crystal  functional  remark  effective work function [eV]
crystalline Hf3Ta/a-ZrO2 interface  ML-r2SCAN meta-GGA  a learned potential made the glass; this method failed a lab check  3.58
Ru3Ga on amorphous Al2O3  ML-r2SCAN meta-GGA  a learned potential made the glass; this method failed a lab check  4.42